Neural-network predictions for materials that may not exist (not calculations)

Calculations on cubic C3H3MnNaO6 (P2_13) with ML-r2SCAN+U+rVV10 and HSE06 yield a maximum IR mode intensity of 2174 km/mol.
Calculations on cubic Lu3Bi5O12 (I-43m) with ML-r2SCAN and HSE06 yield a maximum IR mode intensity of 5443 km/mol.
With ML-r2SCAN and HSE06, we obtain for rhombohedral Cd(OH)F (R3m) a maximum IR mode intensity of 1039 km/mol.
With ML-r2SCAN, we obtain for tetragonal Ca6AlInAs2 (I4/mmm) a maximum IR mode intensity of 1121 km/mol.